Estimates from a network trained on simulations for materials that may not exist (not first-principles results):

ML-HSE06 run on Hf3WN2 in Immm finished: estimated band gap = 0.0 eV
ML-r2SCAN+rVV10 with HSE06 band edges run on MgAl2O4(111) contacted by NiSi2(110) (remark: this method failed a lab check) finished: electron barrier = 3.7 eV
ML-HSE06 run on Y2Mo3O12 in I4_1/acd, no. 142, (101) surface plane, from the bulk band edges finished: ionization energy = 8.4 eV
ML-r2SCAN+rVV10 run on SrY2O4(001) on rhombohedral BaTiO3(11-20) (remark: this method failed a lab check) finished: work of separation = 1.5 J/m²
ML-r2SCAN+rVV10 run on La(111) on NbO(110) (niobium monoxide structure) (remark: this method failed a lab check) finished: work of separation = 2.9 J/m²
ML-r2SCAN run on Ti2Nb2Sn in I4/mmm finished: shear modulus = 47 GPa
ML-r2SCAN+rVV10 run on BiScSb14Te24 in Cm finished: bulk modulus = 29 GPa
ML-r2SCAN with HSE06 band edges run on LiAlS2 in I-42d, Al vacancy, in the growth that favours it most (remark: further charges may be stable) finished: formation energy with Fermi level in mid gap = 2.8 eV
ML-r2SCAN+rVV10 run on AgAsSe2 in R-3, no. 148, temperature: 300 finished: mean lattice thermal conductivity with one isotope of each element at 300 K by the Boltzmann equation in r2SCAN = 0.5 W/(m K)
ML-r2SCAN+rVV10 run on amorphous 72.5GeO2-17.6PbO-3.6La2O3-6.2TiO2 (mol%) (remark: a learned potential made the glass) finished: density = 5.0 g/cm³
ML-r2SCAN with HSE06 band edges run on Mg5O4S in Immm, no. 71, antisite oxygen on the sulfur sublattice (O_S), at the allowed chemical potentials that minimize its formation energy (remark: further charges may be stable) finished: formation energy with Fermi level in mid gap = 1.1 eV
ML-r2SCAN+D3 run on amorphous Si15Ge15Te62Se8 (remark: a learned potential made the glass) finished: formation energy = 0.0 eV/atom
ML-r2SCAN+rVV10 run on LiSi2P3 in Cc, no. 9, (010) surface plane, from the bulk band edges finished: ionization energy = 5.3 eV
ML-r2SCAN+rVV10 run on SrTm2Se4 in Pnma, at 300 K finished: isotopically pure lattice thermal conductivity = 2.2 W/(m K)
ML-r2SCAN with HSE06 band edges run on HfZn2 on AlGaN2(0001) (remark: this method failed a lab check) finished: electron barrier = 0.9 eV
ML-r2SCAN run on KSr2VO5 in I4/mcm, no. 140, (100) surface plane finished: ionization energy = 3.4 eV